Estimated by a model fitted to DFT

Compound; Symmetry; Case; Functional; Remark; Result
wurtzite AlN; P63mc; Cl on N's site next to Fe on Al's site; estimated HSE06; shallow levels aren't counted; transition level above valence band (+2/+1) 1.72 eV
alpha-quartz SiO2; P3221; As at a site normally held by O and a single N atom replacing O on neighbouring sites; estimated HSE06; -; stabilization energy of the pair in As_O(0) + N_O(-1) → As_O–N_O(-1) 0.67 eV
4H-SiC; -; F substituting for C next to a Ni atom at an interstitial site; ML-estimated HSE06; -; binding energy (positive if they attract) (Fermi level at mid-gap) 1.21 eV
alpha-Al2O3; R-3c; Ba_Al-Ga_Al complex; ML-HSE06; -; binding energy (positive if they attract) (Ba_Al(-1) + Ga_Al(-2) → Ba_Al–Ga_Al(-3)) -0.33 eV
β-Ga2O3; -; C on Ga's site next to Ca on Ga's site; surrogate HSE06; shallow levels aren't counted; location of ε(+2/+1) above the valence band edge 0.37 eV
monoclinic HfO2; -; one Co atom in an interstitial position paired with substitutional Re on the Hf site at nearest-neighbour distance; ML-HSE06; shallow levels aren't counted; depth of the -1/-2 level below the CBM 0.86 eV
bixbyite In2O3; Ia-3; F_O substitution next to an Y_In substitution; ML-predicted HSE06; -; binding energy, neutral complex from neutral partners 0.1 eV
monoclinic ZrO2; -; nearest-neighbor pair of a K atom at an interstitial site and substitutional Ga on the Zr sublattice; ML-predicted HSE06; -; binding energy evaluated at mid-gap 0.86 eV
zinc-blende ZnS; -; Mg on Zn's site next to Te on S's site; surrogate HSE06; shallow levels aren't counted; +2/+1 charge-state transition energy above the VBM 0.17 eV
zinc-blende GaP; -; In at a site normally held by Ga paired with an interstitial C atom at nearest-neighbour distance; ML-predicted HSE06; -; binding energy when E_F lies at mid-gap 0.18 eV
α-quartz GeO2; P3121; complex of C replacing an O atom and a Se_O substitution; ML-estimated HSE06; shallow levels aren't counted; CBM-referenced depth of ε(+1/0) 2.76 eV
C; Fd-3m; Li on C's site next to O on C's site; ML-estimated HSE06; -; binding energy when E_F lies at the valence band's top 4.15 eV
rock-salt TiC; -; Te_Ti + V_Ti complex; surrogate r2SCAN; -; migration energy 5 eV
zinc-blende GaAs; -; Li on Ga's site next to interstitial H; estimated HSE06; -; fixed-charge binding energy (q = -1) 1.35 eV
bulk 2H-WSe2; -; Pt in interstitial configuration in the +1 charge state; ML-estimated HSE06; -; migration energy 0.82 eV
In0.5Ga0.5As, with In and Ga in alternate (001) planes (the real alloy is mostly random); -; complex of one P atom in place of a host In atom and Sc substituting for In at nearest-neighbour separation; ML-estimated HSE06; -; binding energy (positive if they attract) (between neutral defects) 0.15 eV
Hf0.5Zr0.5O2 in hafnia's polar orthorhombic form, with Hf and Zr in alternate (001) planes; -; Ga_Hf-La_Hf pair; surrogate HSE06; -; binding energy (Fermi level at the conduction band's bottom) -0.2 eV
rhombohedral LaAlO3; R-3c; single Zr atom replacing La and Si substituting for O on neighbouring sites; surrogate HSE06; -; energy gain upon Si_O(-2) + Zr_La(+1) → Si_O–Zr_La(-1) 1.21 eV
InP; F-43m; Pt interstitial with charge +2, zinc-blende; surrogate HSE06; -; migration barrier 1.15 eV
HfSiO4; I41/amd; Nb atom occupying a Si site beside Ba replacing a Hf atom; surrogate HSE06; -; binding energy (positive if they attract) (Fermi level at the conduction band's bottom) -0.35 eV
BeO; P63mc; vacancy-mediated gallium diffusion, wurtzite, on O's site, paired with a vacancy of O, charge -1; ML-HSE06; -; rate-limiting migration barrier 4.31 eV
wurtzite GaN; -; nearest-neighbor pair of a scandium atom occupying a gallium site and substitutional iodine on the nitrogen sublattice; ML-predicted HSE06; shallow levels aren't counted; ε(+2/0) referenced to the valence band edge 2.91 eV
zinc-blende BAs; -; Mg-on-B substitution in the first coordination shell of one Re atom in place of a host B atom; ML-predicted HSE06; -; pair binding energy (Mg_B(-1) + Re_B(0) → Mg_B–Re_B(-1)) 0.13 eV
tetragonal SrTiO3; -; 1NN complex of Ge on the Sr sublattice with Be on the Sr sublattice; estimated HSE06; shallow levels aren't counted; +2/0 charge-state transition energy above the VBM 2.31 eV